A fitted model's guesses (not simulated directly)

PdCaBa7N3(201) surface [C2/m] by ML-DFT (r2SCAN) → specific surface energy 0.27 J/m²
Ni3Si13Ag4(001) surface [Pmm2] by ML-DFT (PBEsol) → specific surface energy 0.92 J/m²